Estimated by a model fitted to DFT

Calculations on O-site Se neighboring a Mn interstitial defect (Se_O–Mnᵢ) in polar orthorhombic HfO₂ [Pca2₁] with ML-hybrid DFT (HSE06) (remark: shallow levels aren't counted) yield a transition level above valence band (+2/+1) of 2.75 eV. With ML-hybrid DFT (HSE06), we obtain for a Co interstitial defect neighboring a F interstitial defect (Coᵢ–Fᵢ) in 4H-SiC (remark: shallow levels aren't counted) a transition level above valence band (+2/+1) of 0.15 eV.